Learned estimates of DFT results (not calculations):

* β-Ga<sub>1.5</sub>Al<sub>0.5</sub>O<sub>3</sub>/β-In<sub>0.5</sub>Al<sub>1.5</sub>O<sub>3</sub> heterostructure, strained to β-Al<sub>0.25</sub>Ga<sub>1.75</sub>O<sub>3</sub> (001): an ML model of a dielectric-dependent hybrid + spin-orbit coupling (remark: this method failed a lab check) band offset VBM(β-Al<sub>0.5</sub>Ga<sub>1.5</sub>O<sub>3</sub>) − VBM(β-Al<sub>1.5</sub>In<sub>0.5</sub>O<sub>3</sub>) 0.26 eV
* SrZrO<sub>3</sub>/PbTiO<sub>3</sub> heterostructure, strained to SrTiO<sub>3</sub> (001): an ML model of a dielectric-dependent hybrid + spin-orbit coupling (remark: this method failed a lab check) band offset VBM(SrZrO<sub>3</sub>) − VBM(PbTiO<sub>3</sub>) -1.55 eV
* NaSbO<sub>3</sub>/KSb<sub>0.5</sub>Nb<sub>0.5</sub>O<sub>3</sub> heterostructure, strained to Sr<sub>0.5</sub>Ca<sub>0.5</sub>HfO<sub>3</sub> (001): an ML model of a dielectric-dependent hybrid + spin-orbit coupling (remark: this method failed a lab check) band offset VBM(NaSbO<sub>3</sub>) − VBM(KNb<sub>0.5</sub>Sb<sub>0.5</sub>O<sub>3</sub>) -0.20 eV
* LaY<sub>0.25</sub>Al<sub>0.75</sub>O<sub>3</sub>/AgTaO<sub>3</sub> heterostructure, strained to LaGaO<sub>3</sub> (001): an ML model of a dielectric-dependent hybrid + spin-orbit coupling (remark: this method failed a lab check) band offset VBM(LaAl<sub>0.75</sub>Y<sub>0.25</sub>O<sub>3</sub>) − VBM(AgTaO<sub>3</sub>) -0.69 eV
* PbTiO<sub>3</sub>/BiScO<sub>3</sub> heterostructure, strained to Ba<sub>0.5</sub>Ca<sub>0.5</sub>SnO<sub>3</sub> (001): an ML model of a dielectric-dependent hybrid + spin-orbit coupling (remark: this method failed a lab check) band offset VBM(PbTiO<sub>3</sub>) − VBM(BiScO<sub>3</sub>) 0.28 eV
* KNbO3/LaGa0.5Sc0.5O3 on SrZr0.75Ti0.25O3(001): an ML model of a dielectric-dependent hybrid + spin-orbit coupling (remark: this method failed a lab check) band offset VBM(KNbO<sub>3</sub>) − VBM(LaGa<sub>0.5</sub>Sc<sub>0.5</sub>O<sub>3</sub>) 0.27 eV
* PbGe<sub>0.25</sub>Hf<sub>0.75</sub>O<sub>3</sub>/BaTiO<sub>3</sub> heterostructure, strained to BaTi<sub>0.25</sub>Ge<sub>0.75</sub>O<sub>3</sub> (001): an ML model of a dielectric-dependent hybrid + spin-orbit coupling (remark: this method failed a lab check) band offset VBM(PbHf<sub>0.75</sub>Ge<sub>0.25</sub>O<sub>3</sub>) − VBM(BaTiO<sub>3</sub>) 0.59 eV
* SrSnO<sub>3</sub>/Pb<sub>0.5</sub>Sr<sub>0.5</sub>SnO<sub>3</sub> heterostructure, strained to SrTiO<sub>3</sub> (001): an ML model of a dielectric-dependent hybrid + spin-orbit coupling (remark: this method failed a lab check) band offset VBM(SrSnO<sub>3</sub>) − VBM(Sr<sub>0.5</sub>Pb<sub>0.5</sub>SnO<sub>3</sub>) -1.32 eV
* SrTi<sub>0.5</sub>Sn<sub>0.5</sub>O<sub>3</sub>/PbHfO<sub>3</sub> heterostructure, strained to SrTiO<sub>3</sub> (001): an ML model of a dielectric-dependent hybrid + spin-orbit coupling (remark: this method failed a lab check) band offset VBM(SrSn<sub>0.5</sub>Ti<sub>0.5</sub>O<sub>3</sub>) − VBM(PbHfO<sub>3</sub>) -1.23 eV
* Pb<sub>0.5</sub>Ba<sub>0.5</sub>TiO<sub>3</sub>/NaSb<sub>0.75</sub>Ta<sub>0.25</sub>O<sub>3</sub> heterostructure, strained to KTa<sub>0.25</sub>Nb<sub>0.75</sub>O<sub>3</sub> (001): an ML model of a dielectric-dependent hybrid + spin-orbit coupling (remark: this method failed a lab check) band offset VBM(Ba<sub>0.5</sub>Pb<sub>0.5</sub>TiO<sub>3</sub>) − VBM(NaTa<sub>0.25</sub>Sb<sub>0.75</sub>O<sub>3</sub>) 1.40 eV
* YLuO<sub>3</sub>/Ca<sub>0.5</sub>Ba<sub>0.5</sub>ZrO<sub>3</sub> heterostructure, strained to LaScO<sub>3</sub> (001): an ML model of a dielectric-dependent hybrid + spin-orbit coupling (remark: this method failed a lab check) band offset VBM(YLuO<sub>3</sub>) − VBM(Ba<sub>0.5</sub>Ca<sub>0.5</sub>ZrO<sub>3</sub>) 0.96 eV
* β-In<sub>0.5</sub>Al<sub>1.5</sub>O<sub>3</sub>/β-AlGa<sub>0.5</sub>In<sub>0.5</sub>O<sub>3</sub> heterostructure, strained to β-Al<sub>0.25</sub>In<sub>0.25</sub>Ga<sub>1.5</sub>O<sub>3</sub> (001): an ML model of a dielectric-dependent hybrid + spin-orbit coupling (remark: this method failed a lab check) band offset VBM(β-Al<sub>1.5</sub>In<sub>0.5</sub>O<sub>3</sub>) − VBM(β-AlIn<sub>0.5</sub>Ga<sub>0.5</sub>O<sub>3</sub>) -0.28 eV